Properties predicted by machine learning for possibly hypothetical materials:

Calculations on LaLu6Tl2Cu6Pd6 in Immm with ML-DFT-r2SCAN yield an rms band velocity at the Fermi level of 4.35 ×10⁵ m/s.
Calculations on Cs<sub>2</sub>TcBr<sub>6</sub>O<sub>2</sub>F in C2 with ML-r2SCAN+rVV10 yield a mean atomic volume of 30.4 Å³/atom.